ML estimates for materials that may not exist

According to ML-r2SCAN meta-GGA, Au3Ga2Ir2Rh2Ti3 (space group P4/mmm) has an elastic stiffness constant C11 of 293 GPa. At the ML-r2SCAN meta-GGA level, Ga2O8Si2Sr (space group P-3c1) shows an elastic stiffness constant C11 of 177 GPa. At the ML-r2SCAN meta-GGA level, Nb2W8Mo (space group C2/m) shows an elastic stiffness constant C11 of 470 GPa. At the ML-r2SCAN meta-GGA level, BaCoSn2Y (space group Imm2) shows an elastic stiffness constant C11 of 91 GPa. At the ML-r2SCAN+rVV10 level, LaSb6Sc5 (space group C2/m) shows an elastic stiffness constant C11 of 117 GPa. According to ML-r2SCAN meta-GGA, Ta3Ge (space group Cmcm) has an elastic stiffness constant C11 of 305 GPa. At the ML-r2SCAN meta-GGA level, RbBa2Ta3Zn6Pt35 (space group P4/mmm) shows an elastic stiffness constant C11 of 264 GPa. At the ML-r2SCAN meta-GGA level, Sc3Pd2Al3Si (space group P-62m) shows an elastic stiffness constant C11 of 175 GPa. At the ML-r2SCAN meta-GGA level, Ge2Mn6Si (space group P-62m) shows an elastic stiffness constant C11 of 212 GPa. At the ML-r2SCAN meta-GGA level, ErP2Zr2 (space group P4/mbm) shows an elastic stiffness constant C11 of 224 GPa. At the ML-r2SCAN meta-GGA level, Ti3Si2Pd4 (space group C2/m) shows an elastic stiffness constant C11 of 239 GPa. According to ML-r2SCAN meta-GGA, Ag2BaNb2O7 (space group Imm2) has an elastic stiffness constant C11 of 238 GPa. At the ML-r2SCAN meta-GGA level, trigonal Ga3Pu shows an elastic stiffness constant C11 of 134 GPa. According to ML-r2SCAN meta-GGA, TiPb3 (space group Pm-3m) has an elastic stiffness constant C11 of 83 GPa. At the ML-r2SCAN meta-GGA level, ordered ScPdGa0.5Al1.5 (space group Cm) shows an elastic stiffness constant C11 of 187 GPa. At the ML-r2SCAN meta-GGA level, Ni2Sb2U (space group I4/mmm) shows an elastic stiffness constant C11 of 149 GPa.